{"formula": "monoclinic Tb₅Zn₄Tl(101̄) surface", "sg": "No. 10", "xc": "ML-r2SCAN", "surface energy [J/m2]": 1.17}
{"formula": "Ge–Sb–Se glass (46 at.% Ge, 26 at.% Sb and 28 at.% Se)", "xc": "ML-r²SCAN+rVV10", "remark": "a learned potential made the glass", "density [g/cm³]": 5.30}
{"formula": "rhombohedral BaAgNb₂O₆", "sg": "No. 155", "xc": "ML-r2SCAN", "energy of formation [eV/atom]": -2.65}
{"formula": "hexagonal Fr₂Si₄O₉", "sg": "No. 176", "xc": "ML-r2SCAN", "mean linear thermal expansion at 300 K [ppm/K]": 6.5}